Predictions of a model fitted to DFT.

Formula	Symmetry	System	Functional	Isotopically pure lattice thermal conductivity [W/(m K)]
RaSr2Al2Ni2O12	P21	at 300 K	ML-r2SCAN+U	2.56